Estimated by a model fitted to DFT

hexagonal Ta2AlC(0001) covered by β-Co(100)
functional: surrogate r2SCAN+rVV10
work of separation: 5.32 J/m²